ML estimates

ML-HSE06 + SOC run on In₀.₄₃₇₅Ga₀.₅₆₂₅As₀.₃₇₅Sb₀.₆₂₅/In₀.₄₃₇₅Al₀.₅₆₂₅As₀.₄₃₇₅Sb₀.₅₆₂₅ interface on InP(110) (remark: this method failed a lab check) finished: VBM of In₀.₄₃₇₅Ga₀.₅₆₂₅As₀.₃₇₅Sb₀.₆₂₅ relative to In₀.₄₃₇₅Al₀.₅₆₂₅As₀.₄₃₇₅Sb₀.₅₆₂₅ = 0.33 eV
ML-DFT (r2SCAN) run on AlBa₂SbS₂(001) surface (space group Pnma, orthorhombic) finished: E_surf = 0.41 J/m^2
ML-DFT (r2SCAN) run on Li₂₁Sc₂Ga₅O₁₆ (lithium scandium gallium oxide) (space group C2/c, monoclinic) finished: incompressibility = 84 GPa
ML-DFT (r2SCAN) run on amorphous SiO₂/HfO₂ with a mixed-oxide dipole layer (75% Pb, 25% B) (remark: a learned potential made the glass; this method failed a lab check; the HfO2 is largely crystalline) finished: threshold voltage shift = -0.856 V